Surrogate-model predictions for real and hypothetical materials (not simulated directly).

With ML-r2SCAN+rVV10, we obtain for C14H16N14Zn (C2/m) a DOS effective mass m*_DOS (holes) of 10.1 m_e.
With ML-r2SCAN+rVV10, we obtain for Er2TeS2 (P-3m1) a DOS effective mass m*_DOS (holes) of 0.82 m_e.
Calculations on NaHoAs2O7 (P21/c) with ML-r²SCAN yield a DOS effective mass m*_DOS (holes) of 8.2 m_e.
With ML-r2SCAN+U+rVV10, we obtain for Fe5B2N2F10 (P-1) a DOS effective mass m*_DOS (holes) of 19.5 m_e.
Calculations on SrSb2S4 (I4cm) with ML-r2SCAN+rVV10 yield a DOS effective mass m*_DOS (holes) of 1.96 m_e.
Calculations on Ag2SiSeS2 (Cmc2_1) with ML-r²SCAN yield a DOS effective mass m*_DOS (holes) of 2.46 m_e.
With ML-r2SCAN+rVV10, we obtain for FrTlB2Cl8 (R-3) a DOS effective mass m*_DOS (holes) of 11.4 m_e.
With ML-r²SCAN, we obtain for Sr3As4O12I2 (P-3) a DOS effective mass m*_DOS (holes) of 4.2 m_e.
With ML-r²SCAN, we obtain for Ca4Cu3Sn5C6O26 (P-1) a DOS effective mass m*_DOS (holes) of 4.7 m_e.
Calculations on lithium lanthanum iodide (LiLaI4) (P2/m) with ML-r2SCAN+rVV10 yield a DOS effective mass m*_DOS (holes) of 2.36 m_e.
Calculations on Ca2B2O5 (P212121) with ML-r²SCAN yield a DOS effective mass m*_DOS (holes) of 11.3 m_e.
Calculations on C16H16BrMnN2O3 (P2_1) with ML-r2SCAN+rVV10 yield a DOS effective mass m*_DOS (holes) of 16.2 m_e.
With ML-r²SCAN, we obtain for InAlCO (R-3m) a DOS effective mass m*_DOS (holes) of 3.33 m_e.
Calculations on Ca(PF6)Cl (R3m) with ML-r²SCAN yield a DOS effective mass m*_DOS (holes) of 25.0 m_e.
Calculations on Cs2ZnThSe4 (P-1) with ML-r2SCAN+rVV10 yield a DOS effective mass m*_DOS (holes) of 2.41 m_e.
Calculations on LiH3F4 (R-3c) with ML-r²SCAN yield a DOS effective mass m*_DOS (holes) of 14.9 m_e.
Calculations on Fr2Ba4Cu2AgH15 (P212121) with ML-r²SCAN yield a DOS effective mass m*_DOS (holes) of 3.9 m_e.
With ML-r2SCAN+rVV10, we obtain for KCsBeCl4 (P21/m) a DOS effective mass m*_DOS (holes) of 5.5 m_e.
Calculations on Y2Bi4TeO12 (C2/m) with ML-r²SCAN yield a DOS effective mass m*_DOS (holes) of 3.57 m_e.
Calculations on Cs2NbSbO6 (Fm-3m) with ML-r2SCAN+U yield a DOS effective mass m*_DOS (holes) of 8.5 m_e.
Calculations on NiHg4MoO6 (Cc) with ML-r²SCAN yield a DOS effective mass m*_DOS (holes) of 1.50 m_e.
With ML-r2SCAN+rVV10, we obtain for cesium silver copper bromide (CsAgCu2Br4) (I222) a DOS effective mass m*_DOS (holes) of 1.63 m_e.
With ML-r2SCAN+U, we obtain for Sr2Co(CO3)F5 (P2_1/c) a DOS effective mass m*_DOS (holes) of 13.2 m_e.
Calculations on Cu2CdGeTe3S (Cm) with ML-r²SCAN yield a DOS effective mass m*_DOS (holes) of 0.81 m_e.